Neural-network predictions for possibly hypothetical materials (not simulated directly)

ML-r2SCAN0 run on BaB2O4 (BBO) in Pbcn finished: static k value = 6.8
ML-DFT-r2SCAN run on ScGe2TaO8 in I-4m2 finished: static k value = 16.6
ML-r2SCAN and r2SCAN+rVV10 run on HgGa2S4 (mercury thiogallate) in I-42m finished: static k value = 10.8
ML-DFT-r2SCAN run on Pb2SbO2F5 in P-1 finished: static k value = 21.8